1. Li₃BSe₃ in Pnma, T = 300 K: ML-r2SCAN frequency below which heat is carried (90%) 82 cm-1
2. Ag2BeSiS4 in I-42m: ML-r2SCAN+rVV10 and r2SCAN largest longitudinal e 0.21 C/m²
3. SrMg₃Al in P4̄m2: ML-r2SCAN interband ε2 (2 eV) 19.8
4. SrSe₂ in C2/c: ML-GW (G0W0 from r2SCAN) estimated least direct gap 1.79 eV
5. CaZn(SeO₄)₂ in I4̄m2: ML-r2SCAN+U gap slope with pressure 26 meV/GPa
6. CaZnCl₄ in C2/m: ML-r2SCAN+rVV10 shifted to the HSE06 gap direct absorption at 589 nm 0.0 per μm
7. Ni(001) on Ti-ended Ti3SiC2(0001) (312 MAX structure): ML-r2SCAN+rVV10 (remark: this method failed a lab check) work of adhesion (at most twice the metal's surface energy) 5.6 J/m²
8. Ba₄La₂Al₆PtAu₇ in P4̄m2: ML-r2SCAN universal anisotropy index 0.75
9. La3YSiGe3 in P-1: ML-r2SCAN states at Fermi level 0.565 per eV per atom
10. Na₇LiAg₈Sn₁₆H₆Br₄₂ in R3: ML-r2SCAN+rVV10 shifted to the HSE06 gap estimated onset above band gap 0.114 eV
11. P₄Ir₁₅Pd₅ in P6̄: ML-r2SCAN resistivity times mean free path along best axis 10.7 ×10⁻¹⁶ Ω m²
12. ScVGe₂ in Amm2: ML-r2SCAN density 5.89 g/cm³